Estimates for ideal, clean interfaces

PtCoO2(0001) on top of Mo5Si3(110); ML-r2SCAN+rVV10; work of separation (WoS): 6.34 J/m2
ZrSi2(010) on top of ZnTiO3(0001); ML-r2SCAN+rVV10 (remark: this method failed a lab check: work of separation); work of separation (WoS): 1.92 J/m2
ZrTe3(001) on top of ScSb(100); ML-r2SCAN+rVV10; work of separation (WoS): 0.4 J/m2
Pd3Te2(021) on top of PaAs2(001); ML-r2SCAN+rVV10; work of separation (WoS): 1.48 J/m2
CuAu(101) in contact with TaC(110); ML-r2SCAN+rVV10 (remark: this method has passed no lab check, and failed one on pairs that react); interfacial cleavage energy: 3.51 J/m2
In(101) in contact with MoO3(100); ML-r2SCAN+rVV10 (remark: this method failed a lab check: a work of adhesion's change between two substrates); interfacial cleavage energy: 0.78 J/m2
Fd-3m ZrW2(110) on Fm-3m Au(111); ML-r2SCAN+rVV10; work of separation (WoS): 4.19 J/m2
Ba3Nb2O8(0001) on top of AlN(0001)A; ML-r2SCAN+rVV10; work of separation (WoS): 2.47 J/m2